A fitted model's guesses for known or invented materials (not first-principles results).

compound  symmetry  functional  result
Ba7As2P28Rh15  Fddd  ML-DFT-r2SCAN  permittivity at 633 nm (ε2) 12.3
Nb-Pt-Mn compound Nb3PtMn8  P1, #1  ML-DFT-r2SCAN  mean sound speed 3.51 km/s
MgTeO4  Pnma, #62  ML-DFT-r2SCAN  estimated gap slope with log volume -2.59 eV
Rb2Te(110)/Sr3Sn2O7(100) heterostructure, lattice match 2  -  ML-r2SCAN+rVV10 with HSE06 band edges  conduction offset (film less substrate) -0.05 eV